# Estimates from a network trained on simulations

compound & symmetry & method & formation energy from the elements [eV atom⁻¹] \\
\hline
Cd3Po2Cl2 & Pnna & ML-r2SCAN+rVV10 & -0.72 \\
Fe₃ZrC & No. 123 & ML-DFT-r2SCAN & -0.07 \\
Ti2SeO3 & R-3m & ML-r2SCAN+rVV10 & -2.71 \\
Y₄CoPt & No. 15 & ML-DFT-r2SCAN & -0.47 \\
Ta₄NbCo₆Ru₃Au₁₂ & No. 38 & ML-DFT-r2SCAN & -0.09 \\
Pt₂In₅ & No. 166 & ML-DFT-r2SCAN & -0.48 \\
Ta₃Mo₂Os & No. 140 & ML-DFT-r2SCAN & -0.33 \\
K2S7 & Pbcn & ML-DFT-HSE06 & -0.50 \\
Li3Sb3Te2O12 & R3m & ML-DFT-r2SCAN & -1.54 \\
RbBa₆SrBi₃S₃ & No. 146 & ML-r2SCAN+rVV10 & -1.63 \\
Mg₂Ag₃SnSb₄ & No. 115 & ML-r2SCAN+rVV10 & -0.05 \\
Ag₂CdSe₂ & No. 72 & ML-DFT-r2SCAN & -0.30 \\
ScHS & No. 129 & ML-r2SCAN+rVV10 & -1.52 \\
Ho₃Zn₉HgPb₃ & No. 216 & ML-DFT-r2SCAN & -0.26 \\
zirconium pyroarsenate & No. 205 & ML-DFT-r2SCAN & -2.03 \\
Pt₈AgZn₂ & No. 12 & ML-DFT-r2SCAN & -0.23 \\